* Sc₂AsPo₂ (space group R-3m): ML-r2SCAN+rVV10 modulus of rigidity 18.4 GPa
* Ti₂La₄Sb₃S₄ (space group Pmm2): ML-PBEsol bulk resistivity at room temperature 88 micro-ohm cm
* amorphous S87Ba13 oxide: ML-r2SCAN+rVV10 (remark: a learned potential made the glass) gravimetric density 3.16 g/cm³
* AlSbP₂S₆ (space group P2₁): ML-r2SCAN total (electronic + ionic) dielectric constant 12.1
* Ga₂LaSiAs₅ (space group Pna2₁): ML-r2SCAN r2SCAN high-frequency relative permittivity 13.9
* GaSb/Mg₀.₅Hg₀.₅Se, (110) orientation, at the in-plane lattice constant of InAs: ML-HSE06+SOC (remark: this method failed a lab check) ΔEv (GaSb relative to Hg₀.₅Mg₀.₅Se) 1.48 eV
* BaTh₃RuS₃ (barium thorium ruthenium sulfide) (space group P-3m1): ML-r2SCAN+rVV10 E_f -1.70 eV/atom
* Th₂TiO₆ (thorium titanium oxide) (space group P2₁/c): ML-HSE06 predicted VBM–CBM gap 5.06 eV
* Na₂SnN₆H₁₂ (space group R-3), H vacancy: ML-HSE06 (remark: further charges may be stable) (-1/0) charge transition level above the VBM 2.77 eV
* Cs₉Mn₆V₅Br₃₄ (cesium manganese vanadium bromide) (space group P2₁/c): ML-r2SCAN+U+rVV10 predicted VBM–CBM gap 1.32 eV
* P4/nmm LaCuOS(001) on I-4 Cu2ZnSnS4(001), fit 2: ML-r2SCAN+rVV10 with HSE06 band edges ΔEv (LaCuOS relative to Cu₂ZnSnS₄) 0.02 eV
* SmY₃O₆ (samarium yttrium oxide) (space group Ia-3), Y-on-O antisite: ML-r2SCAN with HSE06 band edges (remark: further charges may be stable; 4f levels left out) (-1/0) charge transition level above the VBM 4.77 eV
* HfN(100) contact to ML MoS₂: ML-r2SCAN+rVV10 with HSE06 band edges (remark: this method failed a lab check) Schottky barrier Φn 0.32 eV
* trigonal SnSe₂(0001) with an orthorhombic Ba₂In₂O₅(100) overlayer: ML-r2SCAN+rVV10 (remark: this method failed a lab check) W_sep 0.82 J m⁻²
* LaCu4As3 (space group P4/mmm): ML-HSE06 predicted VBM–CBM gap 0.00 eV
* Ti₂SiO₆ (space group P222), (111)-oriented surface: ML-r2SCAN+rVV10 ionization potential 7.76 eV